crystal	space group	system	theory	remark	result
Ir1 K1 Se2	No. 164	(0001) surface, from the bulk band edges	ML-DFT-HSE06	-	ionization energy 1.76 eV
Mg2 Se4 Sn1	No. 91	-	ML-HSEsol	-	enthalpy of formation -0.97 eV atom⁻¹
K0.5Ag0.5NbO3/PbSnO3 on PbTiO3(001)	-	-	an ML model of a dielectric-dependent hybrid + spin-orbit coupling	this method failed a lab check	conduction band offset ΔE_c (positive if lower in K0.5Ag0.5NbO3) 0.66 eV
TiSi3 gate on amorphous Al2O3, with 4.5 interfacial O atoms per nm²	-	-	ML-DFT-r2SCAN	a learned potential made the glass; this method failed a lab check	gate electrode EWF 4.23 eV